Estimated by a model fitted to DFT

Cr<sub>2</sub>AlC(0001) grown on Nb<sub>6</sub>C<sub>5</sub>(11-1) by surrogate r2SCAN+rVV10 → ideal work of separation 4.13 J m⁻²
R-3m RbLuSe2(0001) on Fm-3m Li2Se(111) by surrogate r2SCAN+rVV10 → ideal work of separation 0.32 J m⁻²
Nb<sub>5</sub>B<sub>6</sub>(010) grown on Ca(110) by surrogate r2SCAN+rVV10 → ideal work of separation 2.07 J m⁻²
AgI(111)B grown on ThSe<sub>2</sub>(001) by surrogate r2SCAN+rVV10 → ideal work of separation 0.61 J m⁻²
SeO<sub>2</sub>(100) grown on rhombohedral Ga<sub>2</sub>O<sub>3</sub>(0001) by surrogate r2SCAN+rVV10 → ideal work of separation 0.54 J m⁻²
P6222 NbGe2(10-10) on R-3c AlF3(10-14) by surrogate r2SCAN+rVV10 (remark: this method failed a lab check: work of separation) → ideal work of separation 1.06 J m⁻²
Ce(001) coating on anti-CdI2-structured Nb<sub>2</sub>C(0001) by surrogate r2SCAN+rVV10 (remark: this method has passed no lab check, and failed one on pairs that react) → ideal work of separation 3.29 J m⁻²
Ag(100) grown on ZrSiS(001) by surrogate r2SCAN+rVV10 → ideal work of separation 0.95 J m⁻²
PtSn(10-11) grown on YZn(100) by surrogate r2SCAN+rVV10 → ideal work of separation 3.67 J m⁻²
Pm-3m Ti3InN(100) on Fm-3m VN(100) by surrogate r2SCAN+rVV10 → ideal work of separation 4.68 J m⁻²
KZnF<sub>3</sub>(100) grown on Ca<sub>2</sub>ZnN<sub>2</sub>(001) by surrogate r2SCAN+rVV10 → ideal work of separation 1.1 J m⁻²
ThP(100) grown on KErTe<sub>2</sub>(10-14) by surrogate r2SCAN+rVV10 (remark: this method failed a lab check: work of separation) → ideal work of separation 0.77 J m⁻²
SrMg(110) grown on MnF<sub>2</sub>(100) by surrogate r2SCAN+rVV10 (remark: this method failed a lab check: work of separation) → ideal work of separation 2.12 J m⁻²
TiSi<sub>2</sub>(111) (Fddd) grown on LuPd(100) by surrogate r2SCAN+rVV10 → ideal work of separation 2.99 J m⁻²
Pd<sub>3</sub>Te<sub>2</sub>(021) grown on Rh(111) by surrogate r2SCAN+rVV10 → ideal work of separation 2.81 J m⁻²
MoB<sub>2</sub>(10-14) grown on Si(100) by surrogate r2SCAN+rVV10 (remark: this method failed a lab check: work of separation) → ideal work of separation 2.76 J m⁻²
P42/mnm ZnF2(100) on F-43m CdSe(100) by surrogate r2SCAN+rVV10 → ideal work of separation 0.37 J m⁻²
YSi(111) grown on ScPd<sub>3</sub>(100) by surrogate r2SCAN+rVV10 → ideal work of separation 3.27 J m⁻²
Rb<sub>2</sub>Se<sub>3</sub>(010) grown on orthorhombic BaTiO<sub>3</sub>(100) by surrogate r2SCAN+rVV10 → ideal work of separation 0.75 J m⁻²
CoGe(110) grown on Pt<sub>2</sub>Ge(10-10) by surrogate r2SCAN+rVV10 → ideal work of separation 3.21 J m⁻²
GaS(0001) grown on GaSb(100) by surrogate r2SCAN+rVV10 → ideal work of separation 0.22 J m⁻²
TiB<sub>2</sub>(10-12) grown on Li(100) by surrogate r2SCAN+rVV10 → ideal work of separation 2.61 J m⁻²
Cmmm BiTi8O7(010) on Pm-3m HoRh(110) by surrogate r2SCAN+rVV10 → ideal work of separation 2.15 J m⁻²
CuInSe<sub>2</sub>(101) grown on AgBr(111) by surrogate r2SCAN+rVV10 → ideal work of separation 0.57 J m⁻²
Cu<sub>3</sub>Au(110) grown on TiW(110) [bcc (110)] by surrogate r2SCAN+rVV10 → ideal work of separation 4.02 J m⁻²
Tc(10-10) grown on YF<sub>3</sub>(010) by surrogate r2SCAN+rVV10 (remark: this method failed a lab check: work of separation) → ideal work of separation 0.62 J m⁻²
RuAs<sub>2</sub>(010) grown on TcP<sub>3</sub>(100) by surrogate r2SCAN+rVV10 → ideal work of separation 2.41 J m⁻²
Cmcm YSi(010) on P42/mnm Ti2N(111) by surrogate r2SCAN+rVV10 → ideal work of separation 1.97 J m⁻²
Zr<sub>2</sub>Si(001) grown on ThGe(100) by surrogate r2SCAN+rVV10 → ideal work of separation 2.95 J m⁻²
PdCoO<sub>2</sub>(0001) grown on TaO<sub>2</sub>(100) by surrogate r2SCAN+rVV10 → ideal work of separation 2.92 J m⁻²
Nb(100) grown on RuO<sub>2</sub>(101) by surrogate r2SCAN+rVV10 → ideal work of separation 4.72 J m⁻²
Pt<sub>2</sub>Si(100) grown on YNi<sub>2</sub>(110) by surrogate r2SCAN+rVV10 → ideal work of separation 3.75 J m⁻²